Values estimated by a neural network for known or invented materials (not first-principles results)

[ML-r2SCAN meta-GGA] Ti4TaCN4 [P63/mmc]: bulk elastic modulus = 305 GPa
[ML-r2SCAN meta-GGA] NiSi3 on amorphous SiO2 (remark: a learned potential made the glass; this method failed a lab check): Φm,eff = 4.25 eV
[ML-HSE06 hybrid DFT] half-Heusler DyPdBi, H_i center (remark: further charges may be stable; 4f levels left out): (0/-1) acceptor level above the valence band = 0.01 eV
[an ML model of the study of adsorption in HSE06+D4 (starting from r2SCAN+rVV10's structures)] AgCuInGaS4 [I-4], (100) face: HSE06-D4 adsorption energy of CO = -0.68 eV